Estimates for ideal, clean interfaces

ZrSiO4(110)/GaO2H(100) stack | ML-r2SCAN+rVV10 | work per unit area to separate the interface into two free surfaces: 1.24 J/m2
hexagonal Co(0001)/YPtSb(100) stack | ML-r2SCAN+rVV10 (remark: this method failed a lab check: work of separation) | work per unit area to separate the interface into two free surfaces: 2.02 J/m2
CuSe2(010)/CuAl2(101) stack | ML-r2SCAN+rVV10 | work per unit area to separate the interface into two free surfaces: 1.56 J/m2
Fe3Al2Si4(001)/TiSi2(010) [Cmcm] stack | ML-r2SCAN+rVV10 | work per unit area to separate the interface into two free surfaces: 3.74 J/m2
Pm-3m YMg(100) on Pm-3m RbCaF3(100) | ML-r2SCAN+rVV10 (remark: this method failed a lab check: work of separation) | work per unit area to separate the interface into two free surfaces: 0.79 J/m2
Ti5Si3(0001)/SrSn2As2(0001) stack | ML-r2SCAN+rVV10 | work per unit area to separate the interface into two free surfaces: 2.02 J/m2
Ca2Ge(100)/SrMg2Sb2(10-11) stack | ML-r2SCAN+rVV10 | work per unit area to separate the interface into two free surfaces: 0.94 J/m2
Pt3Ge(101)/LiPd(10-11) stack | ML-r2SCAN+rVV10 | work per unit area to separate the interface into two free surfaces: 2.94 J/m2